{"formula": "OsSc₂NaO₆", "sg": "P2₁/c", "xc": "ML-HSE06", "ε_∞": 4.65}
{"formula": "PaMn₂Tl₃Se₆", "sg": "C2/m", "xc": "ML-r2SCAN and r2SCAN+rVV10", "ε_∞": 9.3}